Estimates from a network trained on simulations for materials that may not exist

Calculations on a film of TiAl2 on ZnO (0001) with ML-DFT-r2SCAN yield an interface energy of -3.22 J m-2. Calculations on Tb on α-Ga2O3(11-20) with ML-DFT-r2SCAN yield an interface energy of -7.10 J m-2. Calculations on a film of Au3In on AlGaAs2 (001) with ML-DFT-r2SCAN yield an interface energy of 0.44 J m-2. With ML-DFT-r2SCAN, we obtain for a film of YSi on CdSe (000-1) an interface energy of -1.38 J m-2. Calculations on NbRh on InAs(110) with ML-DFT-r2SCAN yield an interface energy of 0.57 J m-2. With ML-DFT-r2SCAN, we obtain for a film of Cr on Ga2AsP (001) an interface energy of 1.52 J m-2. Calculations on a film of NbAl3 on AlN (10-10) with ML-DFT-r2SCAN yield an interface energy of 2.34 J m-2. Calculations on a film of RuGa on AlGaN2 (10-10) with ML-DFT-r2SCAN yield an interface energy of 1.88 J m-2. With ML-DFT-r2SCAN, we obtain for Ti2Ga on InAs(110) an interface energy of 0.32 J m-2. With ML-DFT-r2SCAN, we obtain for a film of V3B2 on InAlAs2 (001) an interface energy of 1.47 J m-2. With ML-DFT-r2SCAN, we obtain for PtSn4 on Ge(110) an interface energy of 0.62 J m-2. With ML-DFT-r2SCAN, we obtain for a film of TiAl3 on AlGaSb2 (001) an interface energy of 1.14 J m-2. With ML-DFT-r2SCAN, we obtain for Ti3Ir on AlGaAs2(110) an interface energy of 0.30 J m-2. Calculations on a film of MoNi3 on Cd2SeTe (001) with ML-DFT-r2SCAN yield an interface energy of 1.10 J m-2. Calculations on a film of CoGa3 on c-BN (001) with ML-DFT-r2SCAN yield an interface energy of 4.33 J m-2. With ML-DFT-r2SCAN, we obtain for a film of YIn3 on O-terminated diamond (110) an interface energy of -1.76 J m-2. Calculations on ScSn2 on AlGaN2(10-10) with ML-DFT-r2SCAN yield an interface energy of 0.13 J m-2. Calculations on Ti2In5 on ZnSe(001) with ML-DFT-r2SCAN yield an interface energy of 0.43 J m-2. Calculations on PtSn2 on InGaP2(110) with ML-DFT-r2SCAN yield an interface energy of 0.73 J m-2. Calculations on a film of Ti3Pt on GaP (001) with ML-DFT-r2SCAN yield an interface energy of -0.11 J m-2. Calculations on a film of VGe2 on AlN (0001) with ML-DFT-r2SCAN yield an interface energy of 2.21 J m-2. Calculations on a film of Hf3Si2 on GaAs (001) with ML-DFT-r2SCAN yield an interface energy of 0.52 J m-2. Calculations on a film of NbPt2 on AlAs (001) with ML-DFT-r2SCAN yield an interface energy of 0.81 J m-2. With ML-DFT-r2SCAN, we obtain for a film of PdGa on AlAs (001) an interface energy of 0.98 J m-2.